Machine-learning estimates for real and hypothetical materials (not first-principles results):

Within ML-r²SCAN, averaged at 300 K, over all directions, Sr2OCl2 in P21/c is found to have a mean hole mass of 11.9 mₑ. Zn2Sn3O8 in C2/m, no. 12 was studied in ML-r²SCAN, where its hole mass equals 2.78 m_e. Within ML-r²SCAN+rVV10, C11H21AuCl4N2 in Cmc21, no. 36 is found to have a hole mass of 4.2 m_e. Tl2S3 in Cc was studied in ML-r²SCAN, where its hole mass equals 1.18 m_e. Sr3CaSe4 in Cmmm, no. 65 was studied in ML-r²SCAN+rVV10, where its hole mass equals 0.79 m_e. Ac3BiTe3 in R3c was studied in ML-r²SCAN+rVV10, where its hole mass equals 0.57 m_e. Within ML-r²SCAN, averaged at 300 K, over all directions, Li3Ge2Be2Al3S10 in P21, no. 4 is found to have a mean hole mass of 1.51 mₑ. Nd3U2Re2Bi3O21 in P-1 was studied in ML-r²SCAN, where its hole mass equals 19.9 m_e.